Please note that all values here are machine-learned estimates of the indicated method's results, not actual calculations or measurements. Some random noise has been added.

For the E_b (neutral pair from neutral constituents, positive means attraction) of a pair made of Ag incorporated on the Ge sublattice and S at an interstitial site in zinc-blende Si0.5Ge0.5 (F-43m, alloy with ordered site occupancy), surrogate HSE06 yields 1.43 eV.
The table lists the surrogate HSE06 total cluster binding energy for a vacancy decorated with one Bi and three Be on adjacent substitutional sites in diamond cubic silicon (remark: all defects neutral) as about 7.2 eV.
For the F_Ge-Nbᵢ associate in zinc-blende SiGe (an ordered alloy), the Eb (positive means attraction) for neutral pair from neutral constituents expected from surrogate HSE06 is 2.8 eV.
The surrogate r2SCAN number for the energy of segregation (dopant at the optimal interface site minus dopant in the semiconductor) of Zn at an interstitial site at the interface that Si(110) forms with GdSi2 (remark: an idealized interface) is -2.37 eV.
Q: What is the surrogate r2SCAN solute segregation energy (energy with the dopant at its preferred interface site less that with it in the semiconductor) for interstitial S placed at the In0.9P0.1O1.6-on-Si(001) interface (remark: an idealized interface; a learned potential made the glass)? A: -1.67 eV.
For the TiN(001)/baddeleyite-structured HfO2(111) interface after the addition of H at a dose of 2.1e14 cm^-2 (remark: this method failed a lab check: a work of adhesion's change between two substrates), the relaxed work of separation (cost per unit area of detaching the film, with the impurity on the more favourable face) expected from surrogate r²SCAN+rVV10 is 0.8 J/m^2.
Checked the surrogate HSE06 E_bind (isolated defects minus complex) for neutral pair from neutral constituents for a defect pair of Sb substituting for O and Si substituting for Ti in anatase TiO₂ (I4₁/amd, No. 141) and got 0.66 eV.
Question: For substitutional Ga on the Si site located at the Si(111)/Ir2Si (Co2Si type) boundary (remark: an idealized interface), what is the segregation energy per atom (most stable interface position minus a position inside the semiconductor) in surrogate r2SCAN? Answer: 0.0 eV.
The surrogate r2SCAN prediction for the work of separation (relaxed, with the impurity staying on whichever surface gives the lower energy) of the interface between Pd(001) and IrO2(110) containing H at a coverage of 0.62 ML (remark: not checked against measurements) is 0.89 J/m^2.
The surrogate r2SCAN number for the interfacial dopant segregation energy of Mg on Si(111) with Hf at an interstitial site at the interface (remark: an idealized interface) is -1.1 eV.
The entry for a Pd atom occupying a Zn lattice site adjacent to a Cd atom occupying a Zn lattice site (PdZn–CdZn) in zinc monoxide records the surrogate HSE06 binding energy (positive if they attract) (between neutral defects) as 1.3 eV.
The surrogate r2SCAN value of the energy of segregation (dopant at the optimal interface site minus dopant in the semiconductor) for a single Ta interstitial at the Hf5Ge3/Si(111) interface (remark: an idealized interface) is -3.37 eV.
Property: interfacial work of separation; system: a layer of Pd(111) on a substrate of CaO(110) with S impurities at 9.3e14 cm⁻² sandwiched between them (remark: not checked against measurements); surrogate r2SCAN value: 0.92 J/m^2.
With surrogate HSE06, the binding energy (positive if they attract) (between neutral defects) for Sn on Hf's site next to interstitial B in HfSiO4 (I41/amd) is 2.04 eV.
